Estimates for ideal, clean interfaces

## ErMg (111) (Pm-3m)/Cu (111) (Fm-3m) interface
ML-r2SCAN+rVV10 results
work of separation: 2.8 J/m²